Machine-learning estimates, not calculations

Formula & Symmetry & System & Method & Result \\
\hline
CaF2 & Fm-3m & vacancy-mediated Nb diffusion, fluorite-type, on Ca's site, paired with a vacancy of Ca, charge +1 & estimated r2SCAN & migration energy 3.02 eV \\
bixbyite Sc2O3 & - & -1 state of the Ta_Sc-V_Sc pair & estimated HSE06 & migration enthalpy 3.5 eV \\
Ge & Fd-3m & vacancy-mediated Co diffusion, diamond-cubic, on Ge's site, paired with a vacancy of Ge, charge 0 & estimated HSE06 & energy barrier for diffusion (excluding formation) 0.88 eV \\
wurtzite ZnO & - & Sn on interstitial sites [0] & ML-predicted r2SCAN & migration energy 0.91 eV \\